# Learned estimates of DFT results for known or invented materials (not simulated directly)

ML-DFT-r2SCAN run on LuBiSe3 [R3c], at 300 K finished: isotopically pure lattice thermal conductivity = 1.46 W/(m K)
ML-r2SCAN with HSE06 band edges run on ZrRuSi/ZnO(10-10) (remark: this method failed a lab check) finished: electron barrier = -0.17 eV